Surrogate-model predictions

Crystal	Method	W_sep [J m⁻²]
Cm AlGa3N4(010) [wurtzite (11-20)] on Fm-3m Ba2MgWO6(111)	surrogate r²SCAN+rVV10	1.27
Fm-3m Rb2Te(111) on R-3 Ba2BiSbO6(10-11)	surrogate r²SCAN+rVV10	0.79